ML estimates for possibly hypothetical materials

formula  symmetry  system  functional  ionization potential (IP) [eV]
(10-17) MgCaSe2 surface  R-3m  from the bulk band edges  ML-HSE06  5.39
(01-2) Zn(AsF6)2 surface  P-1  from the bulk band edges  ML-r2SCAN+rVV10  11.17
(01-11) Cs2GeF6 surface  P-3m1  from the bulk band edges  ML-r2SCAN  8.96
(011) CuHg2(AsO4)2 surface  P-1  from the bulk band edges  ML-r2SCAN  7.07